Learned estimates of DFT results for known or invented materials (not calculations):

According to ML-r²SCAN, the (112̄0) face of rhombohedral CaZn₂O₃ [R3m] has an ionisation energy of 4.75 eV.

At the ML-r2SCAN+rVV10 level, the (100) surface of Si3S4 [P21/c] shows an ionisation energy of 6.02 eV.

According to ML-r2SCAN+rVV10, the (112̄0) face of trigonal La₂S₃ [P31c] has an ionisation energy of 5.30 eV.

According to ML-r2SCAN+U, the (021) face of orthorhombic AgNiNbO₄ [Pnma] has an ionisation energy of 6.09 eV.

At the ML-r2SCAN+rVV10 level, the (100) face of monoclinic HgN₃ [P2₁/c] shows an ionisation energy of 6.27 eV.

At the ML-r2SCAN+rVV10 level, the (0001) face of trigonal BaCaCr₂O₈ [P3̄m1] shows an ionisation energy of 5.74 eV.

At the ML-r2SCAN+rVV10 level, the (111) surface of PmScSiO5 [P4/nmm] (remark: 4f levels left out) shows an ionisation energy of 6.27 eV.

At the ML-r2SCAN+rVV10 level, the (102) surface of BeZnSe2 [I-42d] shows an ionisation energy of 6.14 eV.

At the ML-r²SCAN level, the (101̄) face of monoclinic Ge₆Se₂F₁₂ [P2₁/c] shows an ionisation energy of 6.79 eV.

At the ML-r2SCAN+rVV10 level, the (30-1) surface of LuSc3O6 [P21/m] shows an ionisation energy of 6.53 eV.

At the ML-r2SCAN+rVV10 level, the (111̄) face of monoclinic C₁₆H₁₆N₂O [P2₁/c] shows an ionisation energy of 5.21 eV.

At the ML-r2SCAN+rVV10 level, the (100) face of orthorhombic GeSe [Pnma] shows an ionisation energy of 4.95 eV.

According to ML-r²SCAN, the (110) face of monoclinic RuAsSe [P2₁/c] has an ionisation energy of 5.12 eV.

At the ML-r²SCAN level, the (0001) surface of BeCN2 [R-3m] shows an ionisation energy of 5.92 eV.

At the ML-r²SCAN level, the (0001) surface of KZnSb [P-6m2] shows an ionisation energy of 1.39 eV.

According to ML-r²SCAN, the (112̄0) face of rhombohedral InAlSi₂S₆ [R3] has an ionisation energy of 6.11 eV.

At the ML-r²SCAN level, the (113̄) face of monoclinic EuP₅O₁₄ [P2₁/c] shows an ionisation energy of 8.38 eV.

According to ML-r2SCAN+rVV10, the (001) face of tetragonal Mg₂GeSe₄ [P4̄2m] has an ionisation energy of 6.13 eV.

At the ML-r2SCAN+rVV10 level, the (101) face of orthorhombic RbFe₉Cu₂Se₅S₁₀ [Cmcm] shows an ionisation energy of 5.31 eV.

According to ML-r2SCAN+rVV10, the (010) face of orthorhombic Ba₂CaP₂ [Ibam] has an ionisation energy of 2.88 eV.

At the ML-r²SCAN level, the (110) face of triclinic CuZn₂(PO₄)₂ [P1̄] shows an ionisation energy of 7.15 eV.

At the ML-r²SCAN level, the (110) face of triclinic Ag₇Te₆F₃₁ [P1] shows an ionisation energy of 7.02 eV.

According to ML-r2SCAN+U, the (001) face of monoclinic Cu₃VO₆ [C2/m] has an ionisation energy of 7.10 eV.

According to ML-r²SCAN, the (010) face of triclinic K₂P₇I₁₁ [P1] has an ionisation energy of 5.94 eV.

According to ML-r²SCAN, the (010) face of orthorhombic ScGa₃O₆ [Imm2] has an ionisation energy of 7.43 eV.

According to ML-r2SCAN+rVV10, the (12̄4) face of triclinic C₅H₅N₂NaO₄ [P1̄] has an ionisation energy of 5.88 eV.

According to ML-r2SCAN+rVV10, the (001) surface of SbAsSe2S [P2/m] has an ionisation energy of 5.39 eV.

At the ML-r²SCAN level, the (001) face of orthorhombic CaDy₂O₄ [Pnma] (remark: 4f levels left out) shows an ionisation energy of 5.90 eV.

At the ML-r²SCAN level, the (001) face of monoclinic Ca₆As₂Se₃ [C2/m] shows an ionisation energy of 3.27 eV.

At the ML-r²SCAN level, the (213̄4) face of rhombohedral Ga₇AlPo₁₂ [R3̄] shows an ionisation energy of 4.86 eV.

According to ML-r²SCAN, the (102̄) face of monoclinic H₇C₂SNO₂ [P2₁/c] has an ionisation energy of 5.93 eV.

According to ML-r²SCAN, the (010) face of monoclinic Cu₃Ca₂TaO₆ [C2/m] has an ionisation energy of 3.89 eV.